Estimated by a model fitted to DFT

crystal; space group; case; method; association energy (positive means attraction) for neutral defects [eV]
monoclinic HfO2; P21/c; W on Hf's site next to interstitial Co; ML-estimated HSE06 hybrid DFT; 0.44